Calculated results with some random noise added

[approximate HSE06] bixbyite In2O3, Si at a site normally held by In and the F interstitial on neighbouring sites (remark: Si_In–F_i(0) is lower with its parts further apart; Si_In–F_i can rearrange into a lower defect; F_i can rearrange into a lower defect): neutral complex dissociation energy = 2.24 eV
[approximate r2SCAN] Hf0.5Zr0.5O2 in hafnia's polar orthorhombic form, with Hf and Zr in alternate (001) planes, Ga_i^+3: migration energy (along [1 0 0]) = 1.96 eV
[approximate r2SCAN] monoclinic ZrO2, interstitially diffusing Sn [+4]: long-range migration barrier (along [1 0 1]) = 2.24 eV
[approximate HSE06] rock-salt MgO, Li_Mg-N_O complex: 0/-1 charge-state transition energy above the VBM = 1.54 eV
[approximate HSE06] wurtzite GaN, single Ca atom replacing Ga in the first coordination shell of P at a site normally held by N (remark: Ca_Ga–P_N can rearrange into a lower defect): transition level above valence band (0/-1) = 1.32 eV
[approximate r2SCAN] Al2O3 (C2/m), interstitial Fe, q = +1, θ-phase, unpaired electrons: 3: migration barrier (along [0 1 0]) = 0.42 eV
[approximate HSE06] crystalline InGaZnO4, with Ga and Zn ordered in rows, F on O's site next to W on In's site: charge-conserving binding energy for F_O(+1) + W_In(+2) → F_O–W_In(+3) = -0.18 eV
[approximate HSE06] polar orthorhombic HfO2, single Al atom replacing Hf directly beside one Y atom in place of a host Hf atom: neutral complex dissociation energy = 0.76 eV
[approximate HSE06] 4H-SiC (P63mc), extra, interstitial O atom beside F replacing a C atom: transition level above valence band (+1/0) = 2.85 eV
[approximate HSE06] diamond (C), C_i-H_i complex: complex binding energy with E_F at the valence band's top = 2.29 eV
[approximate HSE06] β-Ga2O3 (C2/m), substitutional Ca on the Ga site with the Cl-on-O substitution as its nearest neighbour: binding energy when E_F lies at mid-gap = 0.6 eV
[approximate HSE06] wurtzite AlN, Be substituting for Al paired with Zr occupying one Al site at nearest-neighbour distance: energy released by the reaction Be_Al(-1) + Zr_Al(0) → Be_Al–Zr_Al(-1) = -0.08 eV
[approximate HSE06] β-Si3N4, 1NN complex of one Mg atom in place of a host Si atom with the B-on-Si substitution: binding energy (positive if they attract) (B_Si(-1) + Mg_Si(-1) → B_Si–Mg_Si(-2)) = 0.33 eV
[approximate HSE06] α-quartz SiO2, vacant Si site in the first coordination shell of S occupying one O site (remark: the host may rearrange around v_Si(-2)): defect-pair binding energy for S_O(0) + v_Si(-2) → S_O–v_Si(-2) = 4.32 eV
[approximate HSE06] zinc-blende GaAs, S in place of one As atom next to Si on the Ga site: +2/+1 charge-state transition energy above the VBM = 0.59 eV
[approximate HSE06] diamond cubic Si, Sb_Si substitutional defect as a nearest neighbour of Sn at a site normally held by Si: binding energy, neutral complex from neutral partners = 0.08 eV
[approximate HSE06] zinc-blende InP, Cd substituting for In paired with a Mg atom occupying an In site (remark: the host may rearrange around Cd_In–Mg_In(0)): thermodynamic 0/-1 level above the valence band = -0.19 eV